Surrogate-model predictions

Compound & Functional & Work of separation [J/m²] \\
\hline
tetragonal Sr₃Ti₂O₇(001)/cubic PbSe(100) & ML-estimated r2SCAN+rVV10 & 0.53 \\
R-3m KDyS2(10-14) on Fm-3m CsF(110) & ML-estimated r2SCAN+rVV10 & 0.54 \\